| compound | theory | remark | Young's modulus [GPa] |
|---|---|---|---|
| a-Zr21.4B7.1Y7.1O64.3 | ML-r²SCAN+rVV10 | a learned potential made the glass | 123 |
| amorphous phosphorus-nitrogen (83 at.% P and 17 at.% N, 2.651 g/cc) | ML-r²SCAN+rVV10 | a learned potential made the glass | 111 |
| a-Hf18.8Sc17.4O63.8 | ML-r²SCAN+rVV10 | a learned potential made the glass | 145 |
| a-Te16.3Nb8.6Hf7O68.1 | ML-r²SCAN+rVV10 | a learned potential made the glass | 64 |